{"formula": "amorphous La2O3 on InGaSb2", "xc": "ML-r²SCAN with hybrid band edges", "remark": "a learned potential made the glass; this method failed a lab check", "electron tunneling barrier [eV]": 2.88}
{"formula": "1L-MoSe2–a-Ti0.9La0.1O1.95 interface", "xc": "ML-r²SCAN with hybrid band edges", "remark": "a learned potential made the glass; this method failed a lab check", "electron tunneling barrier [eV]": 0.29}
{"formula": "GaN–a-Ta0.9Tb0.1O2.4 interface", "xc": "ML-r²SCAN with hybrid band edges", "remark": "a learned potential made the glass; this method failed a lab check; 4f levels left out", "electron tunneling barrier [eV]": 1.34}
{"formula": "amorphous B2Si2O7 on SiGe", "xc": "ML-r²SCAN with hybrid band edges", "remark": "a learned potential made the glass; this method failed a lab check", "electron tunneling barrier [eV]": 4.00}